crystal & theory & remark & conduction band discontinuity (barrier for electrons) [eV] \\
\hline
amorphous Al$_{0.6}$Be$_{0.4}$O$_{0.95}$N$_{0.24}$ gate dielectric on GaN & ML-r2SCAN with hybrid band edges & a learned potential made the glass; this method failed a lab check & 2.40 \\
amorphous Hf$_{0.6}$Si$_{0.4}$O$_{1.22}$N$_{0.52}$ gate dielectric on Ge & ML-r2SCAN with hybrid band edges & a learned potential made the glass; this method failed a lab check & 2.50 \\